Estimated by a model fitted to DFT

According to surrogate r2SCAN+rVV10, NbRh$_{3}$(100) [Pm$\bar{3}$m] deposited on YScO$_{3}$(100) [Pnma] (remark: this method failed a lab check: work of separation) has an interface separation energy of 2.1 J m-2. According to surrogate r2SCAN+rVV10, Re(10$\bar{1}$0) [P6$_{3}$/mmc] deposited on YB$_{12}$(100) [Fm$\bar{3}$m] has an interface separation energy of 5 J m-2. According to surrogate r2SCAN+rVV10, W(100) [Pm$\bar{3}$n] deposited on SrNbO$_{3}$(010) [Pnma] has an interface separation energy of 3.1 J m-2. At the surrogate r2SCAN+rVV10 level, CuGaSe$_{2}$(103) [I$\bar{4}$2d] deposited on Ge(110) [Fd$\bar{3}$m] shows an interface separation energy of 1.4 J m-2. According to surrogate r2SCAN+rVV10, PtSi(011) [Pnma] deposited on PdSi(011) [Pnma] has an interface separation energy of 2.9 J m-2. According to surrogate r2SCAN+rVV10, HgCdO$_{2}$(11$\bar{1}$) [C2/m] deposited on MgNb$_{2}$O$_{6}$(010) [Pbcn] has an interface separation energy of 1.1 J m-2. According to surrogate r2SCAN+rVV10, TiRu(110) [Pm$\bar{3}$m] deposited on AlF$_{3}$(10$\bar{1}$4) [R$\bar{3}$c] (remark: this method failed a lab check: work of separation) has an interface separation energy of 1.1 J m-2. According to surrogate r2SCAN+rVV10, MoGe$_{2}$(100) [Pnma] deposited on PdGe(011) [Pnma] has an interface separation energy of 2.4 J m-2. At the surrogate r2SCAN+rVV10 level, CuCl(110) [F$\bar{4}$3m] deposited on NaAlF$_{4}$(010) [Cmcm] shows an interface separation energy of 0.2 J m-2. According to surrogate r2SCAN+rVV10, PtTe(0001) [R$\bar{3}$m] deposited on NbIr$_{3}$(111) [Pm$\bar{3}$m] has an interface separation energy of 2.1 J m-2. According to surrogate r2SCAN+rVV10, Lu(0001) [P6$_{3}$/mmc] deposited on MgBr$_{2}$(0001) [P$\bar{3}$m1] (remark: this method failed a lab check: work of separation) has an interface separation energy of 0.4 J m-2. According to surrogate r2SCAN+rVV10, Li(110) [Im$\bar{3}$m] deposited on ErMg(110) [Pm$\bar{3}$m] has an interface separation energy of 1.4 J m-2. According to surrogate r2SCAN+rVV10, MgSiN$_{2}$(010) [Pna2$_{1}$] deposited on CaCO$_{3}$(10$\bar{1}$4) [R$\bar{3}$c] has an interface separation energy of 1.1 J m-2. At the surrogate r2SCAN+rVV10 level, NbGa$_{3}$(001) [I4/mmm] deposited on PaIr$_{3}$(100) [Pm$\bar{3}$m] shows an interface separation energy of 4.1 J m-2. According to surrogate r2SCAN+rVV10, Ti(0001) bonded to RuB$_{2}$(110) (remark: this method has passed no lab check, and failed one on pairs that react) has a work of interfacial separation per unit area of 5.2 J m-2. At the surrogate r2SCAN+rVV10 level, ZrIr$_{3}$(110) [Pm$\bar{3}$m] deposited on TiGa$_{3}$(001) [I4/mmm] shows an interface separation energy of 5 J m-2. At the surrogate r2SCAN+rVV10 level, ScSb(100) [Fm$\bar{3}$m] deposited on C(110) [Fd$\bar{3}$m] (remark: this method failed a lab check: work of separation) shows an interface separation energy of 2.1 J m-2. According to surrogate r2SCAN+rVV10, Ti$_{8}$C$_{5}$(01$\bar{1}$5) [R$\bar{3}$m] deposited on Nb$_{6}$C$_{5}$(11$\bar{1}$) [C2/m] has an interface separation energy of 4.4 J m-2. At the surrogate r2SCAN+rVV10 level, TiRe(110) [Pm$\bar{3}$m] deposited on B$_{2}$O$_{3}$(01$\bar{1}$1) [P3$_{1}$21] (remark: this method failed a lab check: work of separation) shows an interface separation energy of 1.2 J m-2. According to surrogate r2SCAN+rVV10, Ga$_{2}$Se$_{3}$(010) [Cc] deposited on BaTiO$_{3}$(110) [P4mm] has an interface separation energy of 1 J m-2. According to surrogate r2SCAN+rVV10, Fm-3m ZrN(100) on Fd-3m Y2Ti2O7(100) (remark: this method failed a lab check: work of separation) has an interface separation energy of 1.6 J m-2. According to surrogate r2SCAN+rVV10, TbZn(110) [Pm$\bar{3}$m] deposited on KTbS$_{2}$(0001) [R$\bar{3}$m] (remark: this method failed a lab check: work of separation) has an interface separation energy of 0.4 J m-2. At the surrogate r2SCAN+rVV10 level, Pb(111) bonded to Ta-terminated tungsten carbide-type TaN(0001) (remark: this method has passed no lab check, and failed one on pairs that react) shows a work of interfacial separation per unit area of 3 J m-2. At the surrogate r2SCAN+rVV10 level, Co$_{2}$Si(100) [Pnma] deposited on Mo$_{5}$Ge$_{3}$(100) [I4/mcm] shows an interface separation energy of 4 J m-2.